{"compound": "NiPd3Au7", "space_group": "P-1", "method": "ML-DFT-r2SCAN", "sunlight absorbed by an opaque piece [%]": 33.5}
{"compound": "Sc4HoAs5", "space_group": "Immm", "method": "ML-DFT-r2SCAN", "sunlight absorbed by an opaque piece [%]": 58.6}